# Neural-network predictions

ML-DFT-HSE06 run on Ba2Al6InSiIr2 (No. 123) finished: predicted band-gap energy = 0.00 eV
ML-DFT-HSE06 run on Al2(CN2)3 (R-3c), La on Al's site (remark: further charges may be stable) finished: E(-/0) - E_VBM = 3.97 eV
an ML model of the study of adsorption in HSE06+D4 (starting from r2SCAN+rVV10's structures) run on MnTaO4(21-1) (No. 14) finished: CO adsorption energy (HSE06+D4) = -0.53 eV
ML-DFT-r2SCAN run on crystalline HfTiN2–a-Al2O3 interface, interfacial oxygen 4.5 nm⁻² (remark: a learned potential made the glass; this method failed a lab check) finished: gate electrode EWF = 4.87 eV
ML-DFT-r2SCAN run on Ti2AlC (No. 194), Al_Ti + Ti_Al antisite pair, charge: 0 finished: ΔE for site exchange of a nearby atom pair = 3.13 eV
ML-DFT-r2SCAN run on glassy Ti15.8Nb9.7Zr3.5La3.2O67.7 (remark: a learned potential made the glass) finished: static relative permittivity εr = 27.6
ML-r2SCAN, quasi-harmonic to first order run on CaTi(BO3)2 (R-3) finished: average linear CTE at 300 K (r2SCAN) = 6.9 ppm/°C
ML-r2SCAN+rVV10 with HSE06 band edges run on P42/mnm NiF2(101) grown on P63/mmc GaS(0001) finished: valence band offset Ev(NiF2) − Ev(GaS) = -2.31 eV